Estimated by a model fitted to DFT

## boron nitride (BN) [F-43m, No. 216], complex formed by O incorporated on the N sublattice and Cl incorporated on the N sublattice (ON–ClN)
estimated HSE06 results
pair binding energy for neutral defects (positive means attraction): 1.41 eV

## β-Si3N4 [P63/m], B on Si's site next to Sb on Si's site
ML-HSE06 results
pair binding energy for B_Si^{×} + Sb_Si^{•} -> (B_Si–Sb_Si)^{•} (positive means attraction): 0.31 eV

## monoclinic hafnium dioxide, complex formed by Ta incorporated on the Hf sublattice and As incorporated on the Hf sublattice (TaHf–AsHf)
ML-estimated HSE06 results
pair binding energy for As_Hf′′′ + Ta_Hf^{×} -> (As_Hf–Ta_Hf)′′′ (positive means attraction): 0.36 eV

## gallium(III) phosphide (GaP), complex formed by Mg incorporated on the Ga sublattice and Ba incorporated on the Ga sublattice (MgGa–BaGa)
ML-estimated HSE06 results
pair binding energy for Ba_Ga^{•} + Mg_Ga′ -> (Ba_Ga–Mg_Ga)^{×} (positive means attraction): 0.53 eV

## hafnon (hafnium orthosilicate), complex formed by La incorporated on the Hf sublattice and Ge incorporated on the Hf sublattice (LaHf–GeHf)
estimated HSE06 results
pair binding energy for Ge_Hf^{×} + La_Hf′ -> (Ge_Hf–La_Hf)′ (positive means attraction): 0.28 eV

## corundum (aluminium oxide), complex formed by an O self-interstitial and interstitial Cu (O_i–Cu_i)
ML-predicted HSE06 results
pair binding energy for Fermi energy at the conduction band edge (positive means attraction): 0.17 eV

## 4H-carborundum [P63mc, No. 186], complex formed by Cl incorporated on the Si sublattice and B incorporated on the C sublattice (ClSi–BC)
surrogate HSE06 results
pair binding energy for Fermi energy at the valence band edge (positive means attraction): 2.24 eV

## zinc(II) oxide (ZnO), complex formed by Na incorporated on the Zn sublattice and Lu incorporated on the Zn sublattice (NaZn–LuZn)
ML-estimated HSE06 results
pair binding energy for neutral defects (positive means attraction): 3.05 eV

## quartz-type germanium oxide, complex formed by interstitial Cr and Al incorporated on the Ge sublattice (Cr_i–Al_Ge)
ML-estimated HSE06 results
pair binding energy for Al_Ge′ + Cr_i^{×} -> (Al_Ge–Cr_i)′ (positive means attraction): 0.42 eV

## cadmium(II) telluride (CdTe), complex formed by Ti incorporated on the Cd sublattice and Si incorporated on the Cd sublattice (TiCd–SiCd)
surrogate HSE06 results
pair binding energy for Si_Cd^{••} + Ti_Cd^{••} -> (Si_Cd–Ti_Cd)^{••••} (positive means attraction): -0.92 eV

## elemental silicon (Si), complex formed by interstitial Cu and a substitutional Ag atom (Cu_i–Ag_Si)
ML-estimated HSE06 results
pair binding energy for Ag_Si^{×} + Cu_i^{•} -> (Ag_Si–Cu_i)^{•} (positive means attraction): 0.61 eV

## disilicon dinitride oxide (Si2N2O) [Cmc21, No. 36], complex formed by S incorporated on the O sublattice and a N-on-O antisite defect (SO–NO)
ML-estimated HSE06 results
pair binding energy for N_O′ + S_O^{×} -> (N_O–S_O)′ (positive means attraction): 0.03 eV

## α-quartz silicon dioxide, complex formed by an O-site vacancy and Sr incorporated on the Si sublattice (VO–SrSi)
ML-estimated HSE06 results
pair binding energy for Sr_Si^{×} + V_O^{×} -> (Sr_Si–V_O)^{×} (positive means attraction): 5.84 eV

## aluminium nitride (AlN), complex formed by W incorporated on the Al sublattice and Mg incorporated on the Al sublattice (WAl–MgAl)
ML-HSE06 results
pair binding energy for Mg_Al′ + W_Al^{•} -> (Mg_Al–W_Al)^{×} (positive means attraction): 0.57 eV

## C-type yttrium(III) oxide, complex formed by interstitial N and Ga incorporated on the Y sublattice (N_i–Ga_Y)
surrogate HSE06 results
pair binding energy for neutral defects (positive means attraction): 0.85 eV

## zinc-blende ZnS [F-43m, No. 216], complex formed by a S-site vacancy and Zr incorporated on the Zn sublattice (VS–ZrZn)
estimated HSE06 results
pair binding energy for Zr_Zn^{••} + V_S^{×} -> (Zr_Zn–V_S)^{••} (positive means attraction): 0.64 eV